Surrogate-model predictions

Formula  Symmetry  Case  Method  Remark  Result
GaN (gallium(III) nitride)  -  sodium–sulfur complex (Na_Ga–S_N)  ML-predicted DFT-HSE06  -  pair binding energy for neutral pair from neutral constituents (positive means attraction) 3.55 eV
cubic diamond (carbon)  -  scandium–silicon complex (Sc_C–Si_C)  surrogate DFT-HSE06  -  pair binding energy for Sc_C (q = -1) + Si_C (q = 0) → (Sc_C–Si_C) (q = -1) (positive means attraction) -2.26 eV
3C-SiC  F-43m  O on C's site next to Se on Si's site  surrogate DFT-HSE06  shallow levels aren't counted  (2+/1+) CTL above the VBM 1.77 eV
Si (silicon)  -  phosphorus–chromium complex (P_Si–Cr_i)  ML-predicted DFT-HSE06  shallow levels aren't counted  (1+/0) CTL above the VBM 1.11 eV
GaAs (gallium(III) arsenide)  -  arsenic–scandium complex (As_Ga–Sc_Ga)  ML-predicted DFT-HSE06  -  pair binding energy for Fermi level at the valence band maximum (positive means attraction) 0.04 eV
CaF2 (calcium fluoride)  Fm-3m  tin–tin complex (Sn_Ca–Sn_Ca)  ML-predicted DFT-HSE06  -  pair binding energy for neutral pair from neutral constituents (positive means attraction) 0.55 eV
monoclinic zirconium dioxide  P21/c  beryllium–calcium complex (Be_Zr–Ca_Zr)  ML-predicted DFT-HSE06  -  pair binding energy for Be_Zr (q = 0) + Ca_Zr (q = -2) → (Be_Zr–Ca_Zr) (q = -2) (positive means attraction) 1.27 eV
θ-aluminum oxide  -  vacancy-mediated selenium diffusion on the oxygen sublattice, charge state 0  ML-estimated DFT-r2SCAN  -  migration barrier 4.32 eV
InGaZnO4  P2/m  Sr on Ga's site next to Zn on Ga's site, an ordered alloy  ML-predicted DFT-HSE06  -  pair binding energy for Sr_Ga (q = +1) + Zn_Ga (q = 0) → (Sr_Ga–Zn_Ga) (q = +1) (positive means attraction) 0.37 eV
wurtzite ZnO  P63mc  Ga on Zn's site next to interstitial Zn  surrogate DFT-HSE06  -  pair binding energy for neutral pair from neutral constituents (positive means attraction) -0.55 eV
α-quartz SiO2  P3221  Mg on Si's site next to Sc on Si's site  ML-DFT-HSE06  shallow levels aren't counted  (1+/0) CTL above the VBM 0.46 eV
AlN (aluminum nitride)  -  tantalum interstitial migration, charge state +3  ML-DFT-HSE06  -  migration barrier 1.78 eV
monoclinic gallium(III) oxide  -  yttrium–fluorine complex (Y_Ga–F_i)  estimated DFT-HSE06  shallow levels aren't counted  (1+/0) CTL below the CBM 3.73 eV
AlAs (aluminum arsenide)  -  magnesium–vacancy complex (Mg_Al–V_Al)  ML-predicted DFT-HSE06  -  pair binding energy for Mg_Al (q = -1) + V_Al (q = -2) → (Mg_Al–V_Al) (q = -3) (positive means attraction) -0.4 eV
cubic Y2O3  Ia-3  Ti on Y's site next to interstitial N  ML-DFT-HSE06  shallow levels aren't counted  (1−/2−) CTL above the VBM 4.01 eV
monoclinic HfO2  P21/c  B on Hf's site next to interstitial Cu  surrogate DFT-HSE06  -  pair binding energy for Fermi level in the middle of the gap (positive means attraction) 1.7 eV
beta-silicon nitride  P63/m  titanium–titanium complex (Ti_Si–Ti_Si)  estimated DFT-HSE06  shallow levels aren't counted  (0/1−) CTL above the VBM 3.34 eV
sphalerite (zinc sulphide)  -  selenium–vacancy complex (Se_S–V_Zn)  estimated DFT-HSE06  shallow levels aren't counted  (0/1−) CTL above the VBM 0.88 eV
HfZrO4 (HZO)  Pc  vacancy–manganese complex (V_Zr–Mn_i), atomically ordered alloy  ML-DFT-HSE06  -  pair binding energy for V_Zr (q = -4) + Mn_i (q = +2) → (V_Zr–Mn_i) (q = -2) (positive means attraction) 3.92 eV
ZnTe (zinc telluride)  -  gallium–iron complex (Ga_Zn–Fe_i)  ML-DFT-HSE06  -  pair binding energy for Ga_Zn (q = +1) + Fe_i (q = 0) → (Ga_Zn–Fe_i) (q = +1) (positive means attraction) 0.17 eV
tungstenite (tungsten disulphide)  P63/mmc  chlorine–yttrium complex (Cl_S–Y_W)  ML-predicted DFT-HSE06  shallow levels aren't counted  (0/1−) CTL above the VBM 0.28 eV
GaP  F-43m  Pd migration by the interstitial mechanism, zinc-blende, charge 0  ML-DFT-r2SCAN  -  migration barrier 0.51 eV
rutile germania  -  manganese interstitial migration, charge state +1  surrogate DFT-r2SCAN  -  migration barrier 0.56 eV
zinc-blende SiGe  -  vacancy–potassium complex (V_Si–K_i), atomically ordered alloy  ML-predicted DFT-HSE06  shallow levels aren't counted  (0/1−) CTL above the VBM 0.4 eV